{"compound": "tetragonal MnW2O4", "space_group": "I41/a, #88", "method": "ML-r2SCAN+U", "E_form [eV per atom]": -1.7}